Surrogate-model predictions for real and hypothetical materials:

With ML-r2SCAN+rVV10, we obtain for tetragonal Mg<sub>3</sub>CaSr<sub>2</sub>O<sub>6</sub> (space group P4<sub>2</sub>/mmc, tetragonal) a shear modulus of 69 GPa.
Calculations on tetragonal Sn<sub>3</sub>PdMg<sub>4</sub> (space group P4/mmm, tetragonal) with ML-r2SCAN yield a shear modulus of 13.8 GPa.
Calculations on orthorhombic NbCr<sub>2</sub>Sr<sub>3</sub>O<sub>9</sub> (space group Pca2<sub>1</sub>, orthorhombic) with ML-HSE06 yield an estimated band gap of 1.30 eV.
With ML-r2SCAN+rVV10 with HSE06 band edges, we obtain for a titanium carbide (100) contact on cubic carbon(111) (remark: this method failed a lab check) an electron barrier of 4.29 eV.
Calculations on a (10-10)-oriented surface of hexagonal AlMnIn<sub>3</sub>S<sub>7</sub> (space group P6<sub>3</sub>, hexagonal) (from the bulk band edges) with ML-r2SCAN yield an ionization potential of 6.04 eV.
Calculations on rhombohedral Sn<sub>6</sub>Co<sub>3</sub>CrTe<sub>6</sub> (space group R-3, rhombohedral) with ML-r2SCAN yield a formation energy of -0.19 eV per atom.
Calculations on amorphous silicon boron aluminum oxide (Si<sub>0.4</sub>B<sub>0.35</sub>Al<sub>0.25</sub>O<sub>1.7</sub>) with ML-r2SCAN+rVV10 (remark: a learned potential made the glass) yield a Young's modulus of 57 GPa.
Calculations on a calcium-on-yttrium substitution (Ca<sub>Y</sub>) in orthorhombic YF<sub>3</sub> (space group Pnma, orthorhombic) with ML-r2SCAN with HSE06 band edges (remark: further charges may be stable) yield a transition level above valence band (0/-1) of 2.30 eV.
Calculations on a dilute Sn impurity in rhombohedral In (space group R-3m, rhombohedral) with ML-r2SCAN+rVV10 yield a heat of solution from its element of 0.42 eV.
With ML-r2SCAN+rVV10, quasi-harmonic to first order, we obtain for monoclinic Ga<sub>3</sub>Zr<sub>2</sub>Gd<sub>2</sub>Si<sub>3</sub>As<sub>2</sub> (space group P2<sub>1</sub>/m, monoclinic) a mean linear thermal expansion at 300 K by r2SCAN of 10.4 10⁻⁶/K.
Calculations on Ni in Ta at 600 K with ML-r2SCAN yield a free energy of segregation to grain boundaries of -1.31 eV.
With ML-r2SCAN, we obtain for tetragonal PtCo<sub>2</sub>Cr (space group P4/mmm, tetragonal) a formation energy of -0.10 eV per atom.
With ML-r2SCAN+D3, we obtain for a-S-Ge-Ga-Sb (26 at.% Ge, 13 at.% Ga and 5 at.% Sb, balance S) (remark: a learned potential made the glass) a formation energy of -0.37 eV/atom.
With ML-HSE06 + spin-orbit coupling, we obtain for Zn<sub>0.75</sub>Cd<sub>0.25</sub>S<sub>0.8125</sub>Se<sub>0.1875</sub>/ZnTe<sub>0.1875</sub>Se<sub>0.8125</sub>, strained to Zn<sub>0.6875</sub>Cd<sub>0.3125</sub>S (001) (remark: this method failed a lab check) a hole barrier from the first layer into the second of -0.93 eV.
With ML-HSE06, we obtain for a sulfur-on-fluorine substitution (S<sub>F</sub>) in orthorhombic HfBaF<sub>6</sub> (space group Cmme, orthorhombic) (remark: further charges may be stable) a transition level above valence band (0/-1) of 4.82 eV.
Calculations on orthorhombic TiY<sub>3</sub>O<sub>6</sub> (space group Cmc2<sub>1</sub>, orthorhombic) with ML-r2SCAN, quasi-harmonic to first order yield a mean linear thermal expansion at 300 K by r2SCAN of 9.0 10⁻⁶/K.